Machine-learning estimates, not calculations

When cubic calcium oxide (100) with a ferroelectric orthorhombic hafnium oxide (100) overlayer is calculated with estimated r2SCAN+rVV10, the separation work is 1.5 J/m2.

When cubic ruthenium aluminide (111) with a trigonal platinum diselenide (0001) overlayer is calculated with estimated r2SCAN+rVV10, the separation work is 2 J/m2.

We ran estimated r2SCAN+rVV10 on Ni(111) on YB6(111) (calcium hexaboride structure) (remark: this method has passed no lab check, and failed one on pairs that react) and found that its ideal work of separation (W_sep) is 3.1 J/m2.

When tetragonal zirconium monosulfide (001) with an orthorhombic palladium monosilicide (011) overlayer is calculated with estimated r2SCAN+rVV10, the separation work is 1 J/m2.

We ran estimated r2SCAN+rVV10 on the antifluorite-structured lithium oxide (111)–zinc(0001) interface (remark: this method failed a lab check: a work of adhesion's change between two substrates) and found that its ideal work of separation (W_sep) is 0.5 J/m2.

We ran estimated r2SCAN+rVV10 on cubic strontium sulfide (100) with a cubic LaMg(100) overlayer (remark: this method failed a lab check: work of separation) and found that its separation work is 0.7 J/m2.

When B2 VTc(110) with a D03 LaMg3(111) overlayer is calculated with estimated r2SCAN+rVV10, the separation work is 2.8 J/m2.

We ran estimated r2SCAN+rVV10 on Fm-3m HgPo(100) on P42/nmc HfO2(101) (remark: this method failed a lab check: work of separation) and found that its separation work is 0.5 J/m2.

When orthorhombic cobalt monoboride (110) with a hexagonal tungsten carbide (10-10) overlayer is calculated with estimated r2SCAN+rVV10, the separation work is 4.5 J/m2.

When tantalum nitride (10-10) (P-62m) with a hexagonal vanadium diboride (10-12) overlayer is calculated with estimated r2SCAN+rVV10, the separation work is 3.9 J/m2.

We ran estimated r2SCAN+rVV10 on monoclinic zinc tungstate (111) with a hexagonal tungsten diselenide (0001) overlayer and found that its separation work is 0.3 J/m2.

When hcp osmium(0001) with a tetragonal dimolybdenum boride (211) overlayer is calculated with estimated r2SCAN+rVV10, the separation work is 5.7 J/m2.

When cubic potassium bromide (110) with a gallium selenide (0001) (P63/mmc) overlayer is calculated with estimated r2SCAN+rVV10, the separation work is 0.2 J/m2.

We ran estimated r2SCAN+rVV10 on tetragonal zinc diphosphide (001) with a rock-salt strontium polonide (100) overlayer and found that its separation work is 1 J/m2.

When trigonal MgBe2N2(0001) with a tetragonal hafnium oxide (100) overlayer is calculated with estimated r2SCAN+rVV10, the separation work is 1.7 J/m2.

We ran estimated r2SCAN+rVV10 on cubic zinc ferrite (111) with a rhombohedral boron subphosphide (01-12) overlayer and found that its separation work is 1.9 J/m2.

When P63/mmc C(0001) on P-3m1 SrMg2Bi2(0001) is calculated with estimated r2SCAN+rVV10 (remark: this method failed a lab check: work of separation), the separation work is 0.3 J/m2.

When Cmcm Nb2B3(010) on Fm-3m Fe3Si(111) is calculated with estimated r2SCAN+rVV10, the separation work is 5.1 J/m2.

We ran estimated r2SCAN+rVV10 on orthorhombic platinum silicide (101) with a cubic lanthanum dihydride (111) overlayer and found that its separation work is 2.5 J/m2.

We ran estimated r2SCAN+rVV10 on silica(100) (P41212) with a bcc niobium(110) overlayer (remark: this method failed a lab check: work of separation) and found that its separation work is 2.8 J/m2.

We ran estimated r2SCAN+rVV10 on the silica(001) (α-cristobalite type)–gold(111) interface (remark: this method failed a lab check: a work of adhesion's change between two substrates) and found that its ideal work of separation (W_sep) is 1 J/m2.

We ran estimated r2SCAN+rVV10 on cubic YPd3(110) with an orthorhombic yttrium monosilicide (010) overlayer and found that its separation work is 3.6 J/m2.

We ran estimated r2SCAN+rVV10 on I-4 ZnAl2Te4(100) on I-42m Cu2WS4(001) and found that its separation work is 0.2 J/m2.

When tetragonal AgLaOS(102) with a cubic ruthenium aluminide (110) overlayer is calculated with estimated r2SCAN+rVV10 (remark: this method failed a lab check: work of separation), the separation work is 1.6 J/m2.